Properties predicted by machine learning for materials that may not exist (not first-principles results)

ML-r²SCAN+rVV10 with HSE06 band edges run on CdCu2GeTe2Se2 (space group No. 42), point defect H_i, in the growth environment that most promotes this defect (remark: further charges may be stable) finished: formation energy with Fermi level at valence band top (charge +1) = 1.36 eV
ML-r2SCAN run on PdNiAs4 (space group No. 10) finished: longitudinal sound speed = 5.17 km/s
ML-r2SCAN run on In6YSr5 (space group No. 180) finished: interband ε2 (3 eV) = 7.41
ML-r²SCAN with spin–orbit coupling run on ordered Mg1.5Zn0.5AlAgTe4 (space group No. 2) finished: conduction spin splitting coefficient α = 0.0758 eV Å
ML-r²SCAN+U run on Tl7Co8PtF41 (space group Pmmm) finished: transverse sound speed = 2.11 km/s
ML-r2SCAN run on Mo2ZnLa2Ba2O12 (space group No. 148) finished: vibrational free energy (298 K) = 22 meV/atom
ML-r2SCAN run on HfZr6WC4O4 (space group P-421m) finished: interband ε2 (1.5 eV) = 17.2
ML-r²SCAN+rVV10 run on Pt2Si(101)/Sc2Si2O7(110) finished: interface dipole = 0.51 eV